Input parameters for Si5H8Br4 [I-4, no. 82]: ML-estimated a lattice parameter = 7.72 Å
Exercise 4. Use the fact that the ML-estimated in-plane lattice constant of Pr7Ni5.06Ge2.94In6 (space group P6/m, no. 175) is 9.21 Angstrom.
Under ambient conditions, Si(SbAu)2 (P6_3/mmc, no. 194) has an ML-estimated a lattice parameter of 0.5825 nm.
Mn19Mo19Cu9Cr19Ni34 (Fm-3m, no. 225) has an ML-estimated lattice parameter a of approximately 3.980 Å.
ML-estimated lattice parameter (EuZnAsBr (P4/nmm)): 4.858 ångströms